Crystal & Theory & Remark & Result \\
\hline
β-In$_{0.25}$Ga$_{1.75}$O$_{3}$/β-AlIn$_{0.25}$Ga$_{0.75}$O$_{3}$ grown on β-Al$_{1.25}$In$_{0.5}$Ga$_{0.25}$O$_{3}$(001) & an ML model of a dielectric-dependent hybrid+SOC & this method failed a lab check & ΔE$_{v}$ (β-In$_{0.25}$Ga$_{1.75}$O$_{3}$ relative to β-AlIn$_{0.25}$Ga$_{0.75}$O$_{3}$) 0.13 eV \\
KTaO$_{3}$/LaGa$_{0.5}$Sc$_{0.5}$O$_{3}$ grown on AgTa$_{0.25}$Sb$_{0.75}$O$_{3}$(001) & an ML model of a dielectric-dependent hybrid+SOC & this method failed a lab check & ΔE$_{v}$ (KTaO$_{3}$ relative to LaGa$_{0.5}$Sc$_{0.5}$O$_{3}$) -0.16 eV \\
β-Al1.25In0.5Ga0.25O3/β-Ga2O3 on β-Al0.75In0.25GaO3(−201) & an ML model of a dielectric-dependent hybrid+SOC & this method failed a lab check & ΔE$_{v}$ (β-Al$_{1.25}$In$_{0.5}$Ga$_{0.25}$O$_{3}$ relative to β-Ga$_{2}$O$_{3}$) 0.11 eV \\
BaZr$_{0.25}$Ti$_{0.75}$O$_{3}$/LaSc$_{0.75}$In$_{0.25}$O$_{3}$ grown on SrTiO$_{3}$(001) & an ML model of a dielectric-dependent hybrid+SOC & this method failed a lab check & ΔE$_{v}$ (BaZr$_{0.25}$Ti$_{0.75}$O$_{3}$ relative to LaSc$_{0.75}$In$_{0.25}$O$_{3}$) -0.03 eV \\
NaNbO$_{3}$/AgTaO$_{3}$ grown on Y$_{0.5}$Bi$_{0.5}$Al$_{0.25}$Sc$_{0.75}$O$_{3}$(001) & an ML model of a dielectric-dependent hybrid+SOC & this method failed a lab check & ΔE$_{v}$ (NaNbO$_{3}$ relative to AgTaO$_{3}$) -0.61 eV \\
SrHfO3/KTa0.5Nb0.5O3 on Ba0.5Pb0.5TiO3(001) & an ML model of a dielectric-dependent hybrid+SOC & this method failed a lab check & ΔE$_{v}$ (SrHfO$_{3}$ relative to KTa$_{0.5}$Nb$_{0.5}$O$_{3}$) -0.26 eV \\
Sr$_{0.5}$Pb$_{0.5}$TiO$_{3}$/PbZrO$_{3}$ grown on CaHfO$_{3}$(001) & an ML model of a dielectric-dependent hybrid+SOC & this method failed a lab check & ΔE$_{v}$ (Sr$_{0.5}$Pb$_{0.5}$TiO$_{3}$ relative to PbZrO$_{3}$) 0.11 eV \\
AgNbO3/LaScO3 on SrZrO3(001) & an ML model of a dielectric-dependent hybrid+SOC & this method failed a lab check & ΔE$_{v}$ (AgNbO$_{3}$ relative to LaScO$_{3}$) 0.87 eV \\
BiAl0.75Lu0.25O3/NaTaO3 heterostructure (substrate: KTaO3(001)) & an ML model of a dielectric-dependent hybrid+SOC & this method failed a lab check & ΔE$_{v}$ (BiAl$_{0.75}$Lu$_{0.25}$O$_{3}$ relative to NaTaO$_{3}$) 0.54 eV \\
KTa$_{0.25}$Nb$_{0.75}$O$_{3}$/SrZr$_{0.25}$Hf$_{0.75}$O$_{3}$ grown on NaNbO$_{3}$(001) & an ML model of a dielectric-dependent hybrid+SOC & this method failed a lab check & ΔE$_{v}$ (KTa$_{0.25}$Nb$_{0.75}$O$_{3}$ relative to SrZr$_{0.25}$Hf$_{0.75}$O$_{3}$) 0.20 eV \\
SrHfO3/LaGa0.25Sc0.75O3 on CaZrO3(001) & an ML model of a dielectric-dependent hybrid+SOC & this method failed a lab check & ΔE$_{v}$ (SrHfO$_{3}$ relative to LaGa$_{0.25}$Sc$_{0.75}$O$_{3}$) -0.54 eV \\
CaTiO3/Ca0.5Pb0.5Hf0.25Ge0.75O3 on LaGaO3(001) & an ML model of a dielectric-dependent hybrid+SOC & this method failed a lab check & ΔE$_{v}$ (CaTiO$_{3}$ relative to Ca$_{0.5}$Pb$_{0.5}$Hf$_{0.25}$Ge$_{0.75}$O$_{3}$) -1.08 eV \\
SrSnO$_{3}$/SrZrO$_{3}$ grown on LaAlO$_{3}$(001) & an ML model of a dielectric-dependent hybrid+SOC & this method failed a lab check & ΔE$_{v}$ (SrSnO$_{3}$ relative to SrZrO$_{3}$) -0.33 eV \\
β-Al$_{1.5}$In$_{0.5}$O$_{3}$/β-Al$_{0.25}$In$_{0.25}$Ga$_{1.5}$O$_{3}$ grown on β-Ga$_{2}$O$_{3}$(010) & an ML model of a dielectric-dependent hybrid+SOC & this method failed a lab check & ΔE$_{v}$ (β-Al$_{1.5}$In$_{0.5}$O$_{3}$ relative to β-Al$_{0.25}$In$_{0.25}$Ga$_{1.5}$O$_{3}$) -0.25 eV \\
LaSc$_{0.75}$In$_{0.25}$O$_{3}$/SrTi$_{0.25}$Ge$_{0.75}$O$_{3}$ grown on Ba$_{0.5}$Pb$_{0.5}$Zr$_{0.5}$Ti$_{0.5}$O$_{3}$(001) & an ML model of a dielectric-dependent hybrid+SOC & this method failed a lab check & ΔE$_{v}$ (LaSc$_{0.75}$In$_{0.25}$O$_{3}$ relative to SrTi$_{0.25}$Ge$_{0.75}$O$_{3}$) -0.31 eV \\
YGaO3/CaZrO3 on YAl0.5Sc0.5O3(001) & an ML model of a dielectric-dependent hybrid+SOC & this method failed a lab check & ΔE$_{v}$ (YGaO$_{3}$ relative to CaZrO$_{3}$) 0.28 eV \\